# Approximate values from a learned model for known or invented materials

With ML-HSE06 hybrid DFT, we obtain for the point defect Mo_Sr in Mo4VMgGdSrO18 (space group #35) (remark: further charges may be stable) a (-/0) charge transition level above the VBM of 4.12 eV.
With ML-r2SCAN with HSE06 band edges, we obtain for the point defect Hf_Ta in orthorhombic Ta2Bi2CaO9 (remark: further charges may be stable) a (-/0) charge transition level above the VBM of 0.73 eV.
With ML-HSE06 hybrid DFT, we obtain for the point defect C_N in Mg4As6N12S (space group #217) (remark: further charges may be stable) a (-/0) charge transition level above the VBM of 2.52 eV.
With ML-r2SCAN with HSE06 band edges, we obtain for the point defect N_O in Mo2Zn3O9 (space group #11) (remark: further charges may be stable) a (-/0) charge transition level above the VBM of 1.56 eV.
With ML-r2SCAN+rVV10 with HSE06 band edges, we obtain for the point defect N_S in NdKS2 (space group #166) (remark: further charges may be stable; 4f levels left out) a (-/0) charge transition level above the VBM of 0.98 eV.
Calculations on the point defect K_Sr in SrAgN (space group #187) with ML-HSE06 hybrid DFT (remark: further charges may be stable) yield a (-/0) charge transition level above the VBM of 0.08 eV.
With ML-DD-RSH-CAM, we obtain for the point defect Ni_Be in Be4Te3S (space group #25) (remark: further charges may be stable) a (-/0) charge transition level above the VBM of 1.64 eV.
Calculations on the point defect Fe_La in AuLaBaTeSe2 (space group #63) with ML-r2SCAN+rVV10 with HSE06 band edges (remark: further charges may be stable) yield a (-/0) charge transition level above the VBM of 0.47 eV.
Calculations on N on S's site in Cu2GaBS4 (space group I-4) with ML-HSE06 hybrid DFT (remark: further charges may be stable) yield a (-/0) charge transition level above the VBM of 0.43 eV.
Calculations on the point defect Mn_Ga in Ga2SiS (space group #122) with ML-HSE06 hybrid DFT (remark: further charges may be stable) yield a (-/0) charge transition level above the VBM of 0.87 eV.
Calculations on the point defect N_i in ZnCa2N2 (space group #139) with ML-HSE06 hybrid DFT (remark: further charges may be stable) yield a (-/0) charge transition level above the VBM of 1.06 eV.
With ML-HSE06 hybrid DFT, we obtain for the point defect C_Sb in RuNbSb (space group #216) (remark: further charges may be stable) a (-/0) charge transition level above the VBM of 0.45 eV.
With ML-r2SCAN with HSE06 band edges, we obtain for the point defect S_Se in PuNa2Se2S (space group #12) (remark: further charges may be stable) a (-/0) charge transition level above the VBM of 1.68 eV.
With ML-HSE06 hybrid DFT, we obtain for the point defect C_Sb in Ga7BSb8 (space group #216) (remark: further charges may be stable) a (-/0) charge transition level above the VBM of 0.03 eV.
With ML-r2SCAN with HSE06 band edges, we obtain for the point defect Nb_N in BeGeN2 (space group #33) (remark: further charges may be stable) a (-/0) charge transition level above the VBM of 3.56 eV.
Calculations on the point defect Zr_Ho in CdHoCsTe3 (space group #63) with ML-HSE06 hybrid DFT (remark: further charges may be stable; 4f levels left out) yield a (-/0) charge transition level above the VBM of 2.00 eV.